Estimates for ideal, clean interfaces

compound  method  remark  work of separation [J/m²]
Pm$\bar{3}$n Nb$_3$Au(100)/Fm$\bar{3}$m indium monotelluride (111) junction  estimated r2SCAN+rVV10  -  2.57
Im$\bar{3}$m chromium(111)/P$\bar{3}$m1 Sb$_2$Te(0001) junction  estimated r2SCAN+rVV10  -  2.44
Fm$\bar{3}$m nickel disilicide (111)/C2/c lutetium niobate (110) junction  estimated r2SCAN+rVV10  this method failed a lab check: work of separation  1.19
Al$_3$Sc(111) coating on magnesium diboride (10$\bar{1}$1)  estimated r2SCAN+rVV10  this method has passed no lab check, and failed one on pairs that react  2.5